ML-r²SCAN, quasi-harmonic to first order gives Sr4Tl2N (I41/amd) an average linear CTE at room temperature (r2SCAN) of 17.0 10⁻⁶/K.